# A fitted model's guesses for materials that may not exist

ML-r2SCAN+rVV10 run on a-Sn₀.₄₈In₀.₃₃Zr₀.₁₉O₁.₈₃₅ (remark: a learned potential made the glass) finished: average cation coordination number = 5.9
ML-r2SCAN run on CuLa₂NiP₄ (No. 2) finished: total magnetic moment per atom = 0.00 μ_B/atom
ML-r2SCAN run on AgCs₂H₆Rh (No. 164) finished: ZPVE = 120 meV per atom
ML-r2SCAN run on La12MoAl3 (Cmmm) finished: ħω_p (intraband, unscreened) = 2.3 eV